These calculated values have been blurred a little, so none is exact.

Approximate DFT-HSE06 puts the binding energy of the complex (energy cost of separating the pair) for neutral defects for Al on Si's site next to C on Si's site in diamond cubic Si (Fd-3m) at 1.07 eV.
Going by approximate DFT-HSE06, the binding energy of the complex (energy cost of separating the pair) for neutral defects for V(O)–V(Ti) in anatase TiO2 (remark: the host may rearrange around v_O–v_Ti(0); the host may rearrange around v_Ti(0)) should be 5.0 eV.
The approximate DFT-r2SCAN result for the energy barrier for three-dimensional migration of Si migration by the vacancy mechanism in Y2O3 (Ia-3, bixbyite, on Y's site, paired with a vacancy of Y, charge -2) is 2.14 eV.
Q: What is the approximate DFT-r2SCAN unrelaxed work of separation for largely disordered LuY on amorphous HfO2 (remark: a learned potential made the glass)? A: about 3.97 J/m2.
Our approximate PBE0 estimate of the binding energy of the complex (energy cost of separating the pair) for Ti(Mg)⁰ + V(Mg)²⁻ → (Ti(Mg)-V(Mg))²⁻ for Ti(Mg)–V(Mg) in B1 MgO is -0.24 eV.
Evaluating the energy barrier for three-dimensional migration for Ca migration by the interstitial mechanism in Si (Fd-3m, diamond-cubic, charge +2) with approximate DFT-HSE06 gives 1.5 eV.
Checked the approximate DFT-r2SCAN relative energy of the most stable configuration found at 3.74 Å separation (q = 0, closest pair set to zero) for F(N)–Li(Ga) in alpha-GaN and got 1.16 eV.
Checked the approximate r²SCAN+rVV10 with HSE06 band edges conduction band offset (film relative to the substrate) for the BaZrO3(100)/TeO3(10-11) interface and got about 2.9 eV.
